Surrogate-model predictions for possibly hypothetical materials.

We ran ML-r²SCAN on In1 Mn1 Ni1 Rh1 in F-43m, no. 216 and found that its saturation magnetisation μ_0M_s is 1.021 T.
When Co6 Ge1 Sc12 in Im-3, no. 204 is calculated with ML-r²SCAN, the saturation magnetisation μ_0M_s is 0.029 T.
We ran ML-r²SCAN on C4 Ga2 Nb3 V4 Zr3 in P-62m, no. 189 and found that its saturation magnetisation μ_0M_s is 0.011 T.
We ran ML-r2SCAN+U on K1 N3 O11 Os1 in C2/c, no. 15 and found that its saturation magnetisation μ_0M_s is 0.017 T.
When Mg6ZnMnO8 in P4/mmm is calculated with ML-r2SCAN+U, the saturation magnetisation μ_0M_s is 0.000 T.
When Cd1 Ni1 O2 in P2/m, no. 10 is calculated with ML-HSE06, the saturation magnetisation μ_0M_s is 0.000 T.
We ran ML-r²SCAN on Ca8Rh3OsO16 in I-4 and found that its saturation magnetisation μ_0M_s is 0.057 T.
We ran ML-r²SCAN on Zr4Mn3Fe3Ni2 in P-62m and found that its saturation magnetisation μ_0M_s is 0.829 T.
We ran ML-r²SCAN on Ag1 Ni3 in Cmcm, no. 63 and found that its saturation magnetisation μ_0M_s is 0.452 T.
We ran ML-r²SCAN on NaU2Mo4P7 in P63/mmc and found that its saturation magnetisation μ_0M_s is 0.020 T.
We ran ML-r2SCANh on B2 Cu1 Fe1 O6 in R-3, no. 148 and found that its saturation magnetisation μ_0M_s is 0.334 T.
When Hf1 Mn21 V14 Zr7 in P4/mmm, no. 123 is calculated with ML-r²SCAN, the saturation magnetisation μ_0M_s is 0.310 T.